# Surrogate-model predictions (not calculations)

With ML-r2SCAN+rVV10, we obtain for Ga₂S₆Sr₃(201̄) in C2/c (from the bulk band edges) a valence band maximum below the vacuum level of 5.38 eV.
With ML-DFT-PBEsol, we obtain for the (011) surface of CoPd5 in Cmmm a workfunction of 4.91 eV.
With ML-DFT-r2SCAN, we obtain for Hf₁₆N₃₂Ti₇Zr(101̄) in P1̄ a surface energy γ of 1.58 J/m2.
With ML-r2SCAN+rVV10, we obtain for bilayer YSBr (remark: this method failed a lab check) a W_sep of 0.197 J/m2.
Calculations on F_Te in O₂Te in P4₁2₁2 with an ML model of the study of a defect (r2SCAN, against HSE06's band edges, with one trapped carrier's self-interaction removed) (remark: further charges may be stable) yield a ΔH_f of the defect at E_F = E_VBM + E_g/2 in its most favorable growth limit of 2.18 eV.
With ML-DFT-r2SCAN, we obtain for CdPt₁₅Te₁₆(100) in Im3̄m a surface energy γ of 0.42 J/m2.
With ML-r2SCAN+rVV10, we obtain for Ag₃Al₅As₂P₆ in P2₁ a bulk modulus B_0 of 83 GPa.
With ML-r2SCAN+rVV10 with HSE06 band edges, we obtain for the orthorhombic ZrPtGe(001)/polar orthorhombic ZrO₂(110) interface (remark: this method failed a lab check) an electron injection barrier of 1.57 eV.
With ML-DFT-HSE06, we obtain for CaCoB5O10 in P21/c a predicted energy gap of 3.64 eV.
With ML-r2SCAN+rVV10, we obtain for TaN(112̄0) [P6̄2m] on tetragonal Ba₄As₂O(001) (remark: this method failed a lab check) an ideal work of separation of 1.09 J/m2.
With ML-DFT-r2SCAN, we obtain for Au₃Bi₂Ge₂O in I4mm a bulk modulus B_0 of 72 GPa.
Calculations on the Al host with Mo solute at T = 450 K with ML-DFT-r2SCAN yield a grain-boundary segregation free energy ΔG_seg of -0.36 eV.
With ML-r2SCAN+rVV10, we obtain for ML PtTe₂ in contact with AuAl₂(111) an unrelaxed interfacial cleavage energy of 0.92 J/m2.
Calculations on ML Sb₂Te₃ in contact with Ti₂CCl₂ with ML-r2SCAN+rVV10 yield an unrelaxed interfacial cleavage energy of 0.22 J/m2.
Calculations on GdY4LuAu2O12 in P4/n with ML-DFT-HSE06 yield a predicted energy gap of 3.43 eV.
Calculations on Mn2Fe6Te7Se in Pnnm with ML-DFT-r2SCAN yield a formation energy from the elements of -0.21 eV atom⁻¹.
With ML-DFT-r2SCAN, we obtain for Zr6Nb12As9N5 in Imm2 an electron-phonon resistivity at 300 K of 79 μΩ·cm.
Calculations on SiMgTaTiOx glass (Si:Mg:Ta:Ti = 52:33:8:7) with ML-DFT-r2SCAN (remark: a learned potential made the glass) yield a predicted gap with tail states of 3.35 eV.
With ML-DFT-r2SCAN, we obtain for TeYTaOx glass (Te:Y:Ta = 78:17:5) (remark: a learned potential made the glass) an energy of formation of -1.83 eV atom⁻¹.
With ML-DFT-r2SCAN, we obtain for CoHf₄Si in I422 a bulk modulus B_0 of 138 GPa.
With ML-DFT-r2SCAN, we obtain for AuGe₂Zn in Amm2 a bulk modulus B_0 of 83 GPa.
Calculations on F₂NReSeY in P2₁/c with ML-r2SCAN+rVV10 yield a predicted energy gap of 1.02 eV.
With ML-DFT-PBEsol, we obtain for Fe6Ni3Sn7Ge2 in P6/mmm a predicted energy gap of 0.00 eV.
With ML-r2SCAN with HSE06's shift, we obtain for Ta-W-O-N glass (cation ratio Ta:W = 75:25, N/(N+O) = 0.15) (remark: a learned potential made the glass; this method failed a lab check) a predicted optical gap E_opt from Tauc extrapolation of 3.67 eV.
With an ML model of the study of a defect (r2SCAN, against HSE06's band edges), we obtain for interstitial H in MgZn7O8 in Cm (remark: further charges may be stable) a ΔH_f of the defect at E_F = E_VBM + E_g/2 in its most favorable growth limit of 0.56 eV.
With ML-r2SCAN+rVV10 with HSE06 band edges, we obtain for P63/mmc Zr(10-11) on C2/c Ba2ZnO3(001), fit 3 (remark: this method failed a lab check) an electron injection barrier of 0.65 eV.
With ML-DFT-r2SCAN, we obtain for Ba₂Ca₄Fe₂MoN₈ in Pmmn a predicted energy gap of 0.80 eV.
With ML-r2SCAN+rVV10, we obtain for ZrTaTeOx glass (Zr:Ta:Te = 77:20:3) (remark: a learned potential made the glass) a density (d) of 6.12 g/cm^3.
Calculations on CrHf₄Si₃(001) in I4/mcm with ML-BEEF-vdW, on RPBE's structures yield a S adsorption energy (BEEF-vdW) of -3.42 eV.
With ML-r2SCAN+rVV10, we obtain for cubic GaSb(110) on MgSc₂O₄(100) [Pnma], coincidence cell 2 (remark: this method failed a lab check) an ideal work of separation of 0.53 J/m2.
With ML-r2SCAN and PBEsol+U, we obtain for Mg4Ti5SnO16 in Cm an electronic part of the relative permittivity (ε_el) of 4.76.
Calculations on Ge–Sb–B–Te glass (11 at.% Ge, 45 at.% Sb, 13 at.% B and 31 at.% Te) with ML-r2SCAN+rVV10 (remark: a learned potential made the glass) yield an elastic modulus of 30.7 GPa.